Within ML-r²SCAN, ZnTeO4·H2O (space group #15) (calculated at 300 K) is found to have an isotopically pure lattice thermal conductivity of 4.0 W/(m K).
AgCs2O7P2 (space group #9) (calculated at 300 K) was studied in ML-r²SCAN, where its isotopically pure lattice thermal conductivity equals 0.81 W/(m K).
Within ML-r²SCAN, O12Ru2Sr6Zn (space group #12) (calculated at 300 K) is found to have an isotopically pure lattice thermal conductivity of 2.75 W/(m K).
Sc16In15AlO48 (space group R3) was studied in ML-r²SCAN, where its mean lattice thermal conductivity with one isotope of each element at 300 K by the Boltzmann equation in r2SCAN equals 8.0 W/(m K).
CeTh3S8 (space group I4/mmm) was studied in ML-r2SCAN+rVV10, where its mean lattice thermal conductivity with one isotope of each element at 300 K by the Boltzmann equation in r2SCAN equals 5.3 W/(m K).
Within ML-r²SCAN, CaH2 (space group #62) is found to have a mean lattice thermal conductivity with one isotope of each element at 300 K by the Boltzmann equation in r2SCAN of 12.6 W/(m K).
BaS8TeZn (space group #122) (temperature: 300) was studied in ML-r2SCAN+rVV10, where its mean lattice thermal conductivity with one isotope of each element at 300 K by the Boltzmann equation in r2SCAN equals 0.50 W/(m K).
Within ML-r²SCAN, Cd2NpO7TaZn (space group #15) (calculated at 300 K) is found to have an isotopically pure lattice thermal conductivity of 1.82 W/(m K).
Within ML-r²SCAN, Ag3GeP7 (space group #11) (calculated at 300 K) is found to have an isotopically pure lattice thermal conductivity of 2.67 W/(m K).
O12P4PrRb (space group #12) (calculated at 300 K) was studied in ML-r²SCAN, where its isotopically pure lattice thermal conductivity equals 1.29 W/(m K).
Hg2PoSnTe9Tl4Zn2 (space group #14) was studied in ML-r2SCAN+rVV10, where its mean lattice thermal conductivity with one isotope of each element at 300 K by the Boltzmann equation in r2SCAN equals 0.260 W/(m K).
Al2AuCuTe4 (space group #82) (temperature: 300) was studied in ML-r2SCAN+rVV10, where its mean lattice thermal conductivity with one isotope of each element at 300 K by the Boltzmann equation in r2SCAN equals 1.18 W/(m K).
Within ML-r²SCAN, Ba2S3Zn (space group #62) is found to have a mean lattice thermal conductivity with one isotope of each element at 300 K by the Boltzmann equation in r2SCAN of 1.98 W/(m K).
Within ML-r2SCAN+rVV10, BiCsSn (space group #44) (temperature: 300) is found to have a mean lattice thermal conductivity with one isotope of each element at 300 K by the Boltzmann equation in r2SCAN of 0.252 W/(m K).
Ca5O15Ta4 (space group #165) was studied in ML-r²SCAN, where its mean lattice thermal conductivity with one isotope of each element at 300 K by the Boltzmann equation in r2SCAN equals 3.07 W/(m K).
Within ML-r²SCAN, Na3SnGe2P3 (space group Cm) (at 300 K) is found to have an isotopically pure lattice thermal conductivity of 1.59 W/(m K).
Within ML-r²SCAN, CsRbPd4F10 (space group P-1) (at 300 K) is found to have an isotopically pure lattice thermal conductivity of 0.79 W/(m K).
Cd4RaO5 (space group R3m) (at 300 K) was studied in ML-r²SCAN, where its isotopically pure lattice thermal conductivity equals 3.23 W/(m K).
Within ML-r2SCAN+rVV10, O2SSc2 (space group #160) (calculated at 300 K) is found to have an isotopically pure lattice thermal conductivity of 14.5 W/(m K).
Within ML-r²SCAN, CdSe3Sn2 (space group #43) (calculated at 300 K) is found to have an isotopically pure lattice thermal conductivity of 0.71 W/(m K).
As2Ca2OSr2 (space group #164) (calculated at 300 K) was studied in ML-r²SCAN, where its isotopically pure lattice thermal conductivity equals 3.3 W/(m K).
Within ML-r2SCAN+rVV10, GaI2 (space group #161) (calculated at 300 K) is found to have an isotopically pure lattice thermal conductivity of 0.319 W/(m K).
MgO4SiZn (space group #74) (calculated at 300 K) was studied in ML-r²SCAN, where its isotopically pure lattice thermal conductivity equals 17.4 W/(m K).
Cs2O2(O2) (space group C2/m) (at 300 K) was studied in ML-r²SCAN, where its isotopically pure lattice thermal conductivity equals 1.10 W/(m K).